Approximate values from a learned model for known or invented materials (not first-principles results).

Q: What does ML-r2SCAN give for SrSeO2 (space group P1)?
A: The ΔEf is -1.99 eV/atom.

Task: estimate the ML-r2SCAN+rVV10 result for the (001) surface plane of orthorhombic Tl4Pb4Sn intermetallic (space group Fmmm, #69).
Answer: WF 3.80 eV

Task: estimate the ML-r2SCAN+rVV10 result for orthorhombic Al2GeTe (space group Pmc21, #26).
Answer: ΔEf -0.23 eV/atom

Task: estimate the ML-r2SCAN result for tetragonal titanium palladium telluride TiPd5Te (space group P4/mmm, #123).
Answer: elastic shear modulus 41.1 GPa

Q: What does ML-r2SCAN give for SiO2/HfO2 (amorphous, oxide dipole layer with P/Ca = 75/25) (remark: a learned potential made the glass; this method failed a lab check; the HfO2 is largely crystalline)?
A: The threshold voltage shift is -0.546 V.

Task: estimate the ML model of a learned potential result for amorphous Si13.1Y12.3La12O62.6.
Answer: ρ 4.77 g/cm3

Q: What does ML-r2SCAN give for tetragonal Mg3ZrPd4 intermetallic (space group P4/mmm, #123)?
A: The K0 is 110 GPa.

Task: estimate the ML-r2SCAN result for Ti2CoGe2 (space group C2/m).
Answer: ΔEf -0.55 eV/atom

Q: What does ML-r2SCAN give for Be in Ti at 750 K?
A: The GB segregation free energy is -0.38 eV.

Task: estimate the ML-HSE06 with spin–orbit coupling result for the junction between GaN and In0.1875Al0.125Ga0.6875N on a (0001) AlN substrate (remark: this method failed a lab check).
Answer: conduction band offset Ec(second layer) − Ec(first layer) -0.44 eV

Q: What does ML-r2SCAN+D3 give for amorphous antimony-tellurium-selenium-sulfur (12 at.% Sb, 9 at.% Te, 27 at.% Se and 52 at.% S) (remark: a learned potential made the glass)?
A: The formation energy per atom is 0.03 eV/atom.

Task: estimate the ML-r2SCAN result for tetragonal titanium carbide Ti2C (space group I41/amd, #141).
Answer: room-temperature resistivity 33.4 μΩ·cm

Q: What does ML-r2SCAN+rVV10 give for Fm-3m YB12(110) on R-3m MgB9N(0001) (remark: this method failed a lab check)?
A: The ideal work of separation is 3.95 J m⁻².

Q: What does ML-RPBE give for a (110)-oriented cubic palladium gallium telluride PdGaTe surface (space group P213, #198)?
A: The CO adsorption energy (RPBE) is -0.49 eV.

Task: estimate the ML-r2SCAN result for BaGa2O6 (space group Pnnm) (remark: without LO-TO splitting).
Answer: ω_max(Γ) 970 cm-1

Q: What does an ML model of a dielectric-dependent hybrid with spin–orbit coupling give for β-Al0.5In0.5GaO3/β-AlIn0.25Ga0.75O3 on β-Al1.25Ga0.75O3(010) (remark: this method failed a lab check)?
A: The valence band offset Ev(first layer) − Ev(second layer) is 0.35 eV.

Q: What does an ML model of a learned potential give for amorphous Y18.2Si11.4Ta8.4O44N18?
A: The ρ is 5.42 g/cm3.

Q: What does ML-r2SCAN+rVV10 with HSE06 band edges give for a Mg (0001)/TiO2-terminated SrTiO3 (001) stack?
A: The Ec − EF at the interface is -0.05 eV.

Task: estimate the ML-r2SCAN result for SrAgAs (space group P63/mmc).
Answer: electron effective mass 0.088 m_0

Task: estimate the ML-r2SCAN result for orthorhombic HfMnZn2 intermetallic (space group Fmmm, #69).
Answer: ΔEf -0.17 eV/atom

Task: estimate the ML-HSE06 with spin–orbit coupling result for the junction between AlxGa1−xN (x = 0.625) and In0.1875Al0.5625Ga0.25N on a (0001) AlN substrate (remark: this method failed a lab check).
Answer: valence band offset Ev(first layer) − Ev(second layer) -0.43 eV

Q: What does ML-r2SCANh give for Ca2MgBi2 (space group P21/c)?
A: The static relative permittivity is 18.6.

Q: What does ML-r2SCAN+rVV10 give for amorphous Si74Co23Hf3 oxynitride with 46% N (remark: a learned potential made the glass)?
A: The elastic modulus (E) is 142 GPa.

Q: What does ML-r2SCAN give for a Cr3Mo/a-Al2O3 stack (remark: a learned potential made the glass)?
A: The unrelaxed Wad is 2.49 J m⁻².